Calculated results with some random noise added

1. sapphire (Al2O3), complex formed by an interstitial Cu atom and N incorporated on the O sublattice: approximate DFT-HSE06 (remark: the host may rearrange around N_O–Cu_i(-2)) transition level (0/2-) above E_v 7.93 eV
2. α-quartz SiO2, complex formed by P incorporated on the Si sublattice and F incorporated on the O sublattice: approximate DFT-HSE06 E_b for (F_O–P_Si)^0 formed from F_O^1- + P_Si^1+ (positive if bound) 2.77 eV
3. orthorhombic HfO2 in No. 29, complex formed by Si incorporated on the Hf sublattice and La incorporated on the Hf sublattice: approximate DFT-HSE06 (remark: the host may rearrange around La_Hf–Si_Hf(+2); the host may rearrange around La_Hf(+1)) E_b for (La_Hf–Si_Hf)^2+ formed from La_Hf^1+ + Si_Hf^1+ (positive if bound) 0.44 eV
4. Ga2O3 in C2/m, Ar migration by the interstitial mechanism, β-phase, charge 0: approximate DFT-HSE06 [0 1 0] migration barrier 0.41 eV